{"formula": "ScZrRh2", "sg": "P4/mmm", "xc": "ML-r2SCAN", "interband ε_2 at 2 eV": 10.3}
{"formula": "InAl₂Ir₄", "sg": "No. 65", "xc": "ML-r2SCAN", "interband ε_2 at 2 eV": 18.4}
{"formula": "B₆CoIn", "sg": "No. 25", "xc": "ML-r2SCAN", "interband ε_2 at 2 eV": 14.2}
{"formula": "GaZr₂Al₅", "sg": "No. 139", "xc": "ML-r2SCAN", "interband ε_2 at 2 eV": 22.6}
{"formula": "Ca2B6P4Pt", "sg": "Pbam", "xc": "ML-r2SCAN", "interband ε_2 at 2 eV": 9.1}
{"formula": "Ni5IrZn2", "sg": "I4/mmm", "xc": "ML-r2SCAN", "interband ε_2 at 2 eV": 24.4}
{"formula": "LaSi₄Ru₅", "sg": "No. 123", "xc": "ML-r2SCAN", "interband ε_2 at 2 eV": 13.9}
{"formula": "PtAgAuZn", "sg": "No. 216", "xc": "ML-r2SCAN", "interband ε_2 at 2 eV": 8.6}
{"formula": "Al₃Te₂Co₂", "sg": "No. 12", "xc": "ML-r2SCAN+rVV10", "interband ε_2 at 2 eV": 12.6}
{"formula": "Ca3Co3Ni6Ag2As9", "sg": "Imm2", "xc": "ML-r2SCAN+rVV10", "interband ε_2 at 2 eV": 14.4}
{"formula": "TmPt₃Au₂", "sg": "No. 194", "xc": "ML-r2SCAN", "interband ε_2 at 2 eV": 17.3}
{"formula": "Mg₂Co₂In₃", "sg": "No. 12", "xc": "ML-r2SCAN", "interband ε_2 at 2 eV": 24.4}
{"formula": "SnTiSe₃", "sg": "No. 194", "xc": "ML-r2SCAN+rVV10", "interband ε_2 at 2 eV": 8.7}
{"formula": "Y₆Si₂AsSe₃", "sg": "No. 12", "xc": "ML-r2SCAN", "interband ε_2 at 2 eV": 9.0}
{"formula": "Sn₄AlIr₂S", "sg": "No. 187", "xc": "ML-r2SCAN", "interband ε_2 at 2 eV": 16.4}
{"formula": "Ti₂SiAl₂", "sg": "No. 164", "xc": "ML-r2SCAN", "interband ε_2 at 2 eV": 19.6}
{"formula": "Y4PdAg2Zr", "sg": "R-3m", "xc": "ML-r2SCAN", "interband ε_2 at 2 eV": 12.1}
{"formula": "LaGaSn8PtAu3", "sg": "P-3m1", "xc": "ML-r2SCAN", "interband ε_2 at 2 eV": 27.3}
{"formula": "Ba₃Sn₂Hf₂", "sg": "No. 71", "xc": "ML-r2SCAN", "interband ε_2 at 2 eV": 14.2}
{"formula": "Mn4Co3Rh", "sg": "C2/m", "xc": "ML-r2SCAN", "interband ε_2 at 2 eV": 20.2}
{"formula": "La₆Mg₁₆In₅Ir₈", "sg": "No. 2", "xc": "ML-r2SCAN", "interband ε_2 at 2 eV": 17.6}
{"formula": "Ag₈Pt₂Sc", "sg": "No. 12", "xc": "ML-r2SCAN", "interband ε_2 at 2 eV": 15.0}
{"formula": "Nb2Cr18Te8W5", "sg": "P-1", "xc": "ML-r2SCAN", "interband ε_2 at 2 eV": 22.3}
{"formula": "La₆CBi₂P", "sg": "No. 225", "xc": "ML-r2SCAN+rVV10", "interband ε_2 at 2 eV": 7.3}